Within ML-r²SCAN, Cu<sub>2</sub>Rh<sub>4</sub>AlSb (space group P4/mmm) is found to have a cell volume per atom of 13.8 Å^3/atom.
Within ML-r²SCAN, InAl<sub>2</sub>F<sub>9</sub> (space group P321) is found to have a F<sub>vib</sub>(298 K) of 37 meV/atom.
Within ML-r²SCAN+rVV10 with HSE06 band edges, a Po vacancy in Zn<sub>4</sub>PoSe<sub>3</sub> (space group R3m) (in the growth that favours it most) (remark: further charges may be stable) is found to have an E<sub>f</sub>(q = -1, E<sub>F</sub> = E<sub>VBM</sub>) of 2.09 eV.
Y<sub>2</sub>HfO<sub>5</sub> (space group Cmcm) was studied in ML-r²SCAN, where its net spin moment equals 0.000 μB/atom.
ScZr<sub>5</sub>Cu<sub>2</sub>Ga<sub>2</sub>Ti<sub>7</sub>Ca<sub>2</sub> (space group Pmmn) was studied in ML-LDA, where its cell volume per atom equals 18.6 Å^3/atom.
Within ML-r²SCAN+rVV10, NH<sub>4</sub>BiWSe<sub>4</sub> (space group I-4) is found to have a cohesive energy with SOC of 3.49 eV/atom.
Within ML-r²SCAN, Mg<sub>3</sub>TiSn<sub>2</sub>Pd<sub>3</sub>Au<sub>4</sub> (space group P1) is found to have an elastic stiffness C33 of 152 GPa.
RaFe<sub>2</sub>As<sub>2</sub> (space group R3) was studied in ML-r²SCAN, where its density equals 6.98 g/cm3.
Within ML-r²SCAN+U+rVV10, Pb<sub>2</sub>MgMoO<sub>6</sub> (space group P-1) is found to have a predicted smallest direct band-gap energy E<sub>g</sub>,dir of 2.32 eV.
Sr2MgPd4Ga3 (space group P-4m2) was studied in ML-r²SCAN, where its LSPR quality factor −ε′/ε″ (λ = 633 nm) equals 1.18.
Within ML-r²SCAN shifted to the HSE06 gap, CsCaAl<sub>2</sub>F<sub>9</sub> (space group C222<sub>1</sub>) is found to have an Abbe number of 117.
ZnTiO3 (space group P21) was studied in ML-r²SCAN, where its predicted band-gap deformation potential dE_g/d ln V equals 0.02 eV.